Surrogate-model predictions

{"compound": "ScPtSb(100) covered by scandium antimonide (100)", "method": "ML-estimated r²SCAN+rVV10", "remark": "this method failed a lab check: work of separation", "work of separation [J/m²]": 1.39}